Estimated by a model fitted to DFT

Diffusion of interstitial Mo in zinc-blende SeZn in F-43m, #216 (charge state +3) was studied in surrogate DFT (r2SCAN), where its migration barrier equals 1.29 eV.

Within surrogate hybrid DFT (HSE06), Va(C)-mediated Li(C) diffusion in 4H-CSi in P63mc, #186 (charge state +1) is found to have a migration barrier of 4.41 eV.